Neural-network predictions for materials that may not exist (not simulated directly).

compound	space group	system	functional	remark	result
cubic strontium disulfate (SrS<sub>2</sub>O<sub>7</sub>)	No. 205	(311)-oriented surface	ML-r2SCAN	-	ionization potential 8.0 eV
SrZrO3/Ba0.5Sr0.5TiO3 on PbSnO3(001)	-	-	an ML model of a dielectric-dependent hybrid with spin–orbit coupling	this method failed a lab check	hole barrier from the first layer into the second -0.9 eV
(11-1) monoclinic Be<sub>4</sub>Sn<sub>4</sub>Te<sub>3</sub>O<sub>9</sub> surface	No. 5	-	ML-r²SCAN+U	-	surface energy 0.6 J/m²
trigonal ordered Mg<sub>0.2</sub>Cd<sub>0.8</sub>Se	No. 156	-	ML-r2SCAN	-	shear modulus 15 GPa
monoclinic ordered Cs<sub>2</sub>Rb<sub>2</sub>I<sub>1.5</sub>Cl<sub>0.5</sub>O	No. 6	-	ML-HSE06	-	estimated band gap 2.8 eV
rhombohedral YFe<sub>2</sub>CrO<sub>6</sub>	No. 146	-	ML-r2SCAN	-	bulk modulus 191 GPa
orthorhombic K<sub>2</sub>Ti<sub>3</sub>Sn<sub>9</sub>Sb<sub>6</sub>O<sub>34</sub>	No. 54	-	ML-r2SCAN	-	bulk modulus 89 GPa
ZnTe/MgS0.625Te0.375 on Hg0.5Cd0.5S(001)	-	-	ML-HSE06 with spin–orbit coupling	this method failed a lab check	electron barrier from the first layer into the second -0.2 eV
trigonal cadmium bromide (CdBr<sub>2</sub>)	No. 164	(0001)-oriented surface	ML-r²SCAN+rVV10	-	ionization potential 7.5 eV
P63/mmc C(0001) on P4/mmm Ca3BN3(110)	-	-	ML-r²SCAN+rVV10	this method failed a lab check	work of separation 0.5 J/m²
Au8Hg3Ge4WO16	P1	-	ML-r2SCAN	-	estimated band gap 0.3 eV
monoclinic BaV<sub>2</sub>F<sub>8</sub>	No. 12	-	ML-HSE06	-	estimated band gap 3.5 eV
perovskite GaDyO<sub>3</sub>	-	-	ML-HSE06 with spin-orbit coupling	4f levels left out	estimated band gap 5.7 eV
orthorhombic zinc selenite (ZnSeO<sub>3</sub>)	No. 61	(001)-oriented surface	ML-r2SCAN	-	surface energy 0.3 J/m²
TiWGe	P-62m	-	ML-PBEsol	-	bulk modulus 201 GPa
monoclinic ordered Mg<sub>0.25</sub>Zn<sub>0.75</sub>Te<sub>0.25</sub>S<sub>0.75</sub>	No. 8	-	ML-HSE06	-	estimated band gap 2.8 eV